Machine-learning estimates, not calculations

Formula; Symmetry; Case; Functional; Binding energy in the neutral charge state [eV]
4H-SiC; P63mc; Ti on C's site next to interstitial C; estimated HSE06; 1.3